{"formula": "orthorhombic MoNi2P2 (molybdenum nickel phosphide)", "sg": "Pmm2", "xc": "ML-r2SCAN", "plasma frequency [eV]": 3.01}
{"formula": "MgSnSe", "sg": "Cmcm", "xc": "ML-r2SCAN+rVV10", "plasma frequency [eV]": 3.45}
{"formula": "orthorhombic intermetallic Ca4Cu3Pt", "sg": "Pmm2", "xc": "ML-r2SCAN", "plasma frequency [eV]": 4.12}
{"formula": "tetragonal intermetallic La2Co4InAl3", "sg": "P-4m2", "xc": "ML-r2SCAN", "plasma frequency [eV]": 2.05}
{"formula": "orthorhombic Y4InPC2", "sg": "Amm2", "xc": "ML-r2SCAN+rVV10", "plasma frequency [eV]": 2.62}
{"formula": "trigonal intermetallic Rh3ZnAl2", "sg": "P-3m1", "xc": "ML-r2SCAN", "plasma frequency [eV]": 5.26}
{"formula": "Ba7O4Ge9", "sg": "Fmm2", "xc": "ML-r2SCAN", "plasma frequency [eV]": 1.62}
{"formula": "Y8Co2Ag3", "sg": "C2/m", "xc": "ML-r2SCAN", "plasma frequency [eV]": 1.72}
{"formula": "hexagonal VMoGaC (vanadium molybdenum gallium carbide)", "sg": "P63mc", "xc": "ML-r2SCAN", "plasma frequency [eV]": 4.05}
{"formula": "tetragonal intermetallic LaYSn6", "sg": "P4/mmm", "xc": "ML-r2SCAN", "plasma frequency [eV]": 6.52}
{"formula": "tetragonal CaPtMgSi2 (calcium platinum magnesium silicide)", "sg": "I-4m2", "xc": "ML-r2SCAN", "plasma frequency [eV]": 4.58}
{"formula": "orthorhombic intermetallic YNi3Zn2", "sg": "Cmmm", "xc": "ML-r2SCAN", "plasma frequency [eV]": 4.61}